# Values estimated by a neural network for known or invented materials

64.1SiO2–28.2Sc2O3–7.7MgO glass (mol%) | an ML model of a learned potential | density: 2.93 g/cm³
Si0.81Sc0.19O1.293N0.408 glass | an ML model of a learned potential | density: 2.68 g/cm³
amorphous Ge7Ga9Te56Se28 | an ML model of a learned potential | density: 5.17 g/cm³
amorphous Ge20Si5Te61S14 | an ML model of a learned potential | density: 4.76 g/cm³
amorphous Si59Mg38La3 oxynitride with 8% N | an ML model of a learned potential | density: 2.74 g/cm³
amorphous Si79Ti11Y10 oxide | an ML model of a learned potential | density: 2.51 g/cm³
amorphous Ge18Si12Te34Se36 | an ML model of a learned potential | density: 4.32 g/cm³
Sn17S39Se44 glass | an ML model of a learned potential | density: 3.55 g/cm³
amorphous Si65Al35 oxynitride with 39% N | an ML model of a learned potential | density: 2.75 g/cm³
Ge9Se73Te18 glass | an ML model of a learned potential | density: 4.43 g/cm³
82.4SiO2–13.5Sc2O3–4.1La2O3 glass (mol%) | an ML model of a learned potential | density: 2.80 g/cm³
amorphous Sr65Si32Ti3 oxide | an ML model of a learned potential | density: 3.94 g/cm³
57.1SiO2–29.3Ta2O5–13.6Al2O3 glass (mol%) | an ML model of a learned potential | density: 4.27 g/cm³
amorphous Si93La7 oxide | an ML model of a learned potential | density: 2.45 g/cm³
Si0.75Y0.17Al0.08O1.507N0.245 glass | an ML model of a learned potential | density: 2.90 g/cm³
amorphous As52Mg39Ti9 oxynitride with 25% N | an ML model of a learned potential | density: 3.81 g/cm³